Properties predicted by machine learning (not first-principles results).

With ML-r²SCAN+rVV10, we obtain for P4MnS7 [P-3m1] a predicted electronic band gap of 0.66 eV.